Estimates, from a fitted model

Each compound, then its ML-estimated band gap energy [eV]
PMgS0.1Se2.9 = 2.7
HoCr4Pd3O12 (Im-3) = 0.49
HSn2N3 = 2.0
SrLaO4.96Te0.04N = 3.8
GePTe = 1.1
AgLaP2S6 = 2.8
GaSb0.13P0.87 = 1.9
MgSrGeSe4 = 2.4